{"formula": "V2Au3Nb", "sg": "P4/mmm, tetragonal", "xc": "ML-r²SCAN", "bare plasma frequency ω_pl [eV]": 3.5}